Approximate values from a learned model for materials that may not exist (not first-principles results)

Calculations on B2O3(01−11) covered by Ir(001) with ML-r²SCAN+rVV10 (remark: this method failed a lab check) yield a work of separation of 0.50 J/m².

With ML-r2SCAN, we obtain for a dilute Se impurity in body-centered tetragonal In a heat of solution from its element of -0.08 eV.

Calculations on CaCuNa in Cmcm with ML-r2SCAN yield an estimated band gap of 0.00 eV.

With ML-r²SCAN+rVV10 with HSE06 band edges, we obtain for tetragonal BaTe3(001) on a cubic Cu3NbS4(100) substrate a valence offset (film less substrate) of -0.55 eV.